| formula | symmetry | functional | hole density of states mass [m_e] |
|---|---|---|---|
| RbCsUI6 | P-31c, no. 163 | ML-r2SCAN+U | 8.8 |